At the ML-r²SCAN level, orthorhombic Cu2InVS4 (Ama2, #40) shows an effective mass of holes in the c direction of 2.17 m_e.

According to ML-r2SCAN+rVV10, monoclinic Cs$_3$Ca$_6$TbAs$_6$ (C2/c) has an effective mass of holes in the c direction of 1.45 m_e.

At the ML-r²SCAN level, orthorhombic V$_3$HfO$_7$ (Amm2) shows an effective mass of holes in the c direction of 4.9 m_e.

At the ML-r²SCAN level, tetragonal CrBi(AsO$_4$)$_2$ (I-4m2) shows an effective mass of holes in the c direction of 3.3 m_e.

According to ML-r2SCAN+rVV10, Na2BaSiSe4 (Pbcn) has an effective mass of holes in the c direction of 2.01 m_e.

According to ML-r2SCAN+rVV10, triclinic Bi$_2$Te$_2$S (P-1) has an effective mass of holes in the c direction of 0.59 m_e.

At the ML-r²SCAN level, triclinic YAgZrS$_4$ (P1) shows an effective mass of holes in the c direction of 0.69 m_e.

According to ML-r²SCAN, AgMn3O4 (P63cm) has an effective mass of holes in the c direction of 6.7 m_e.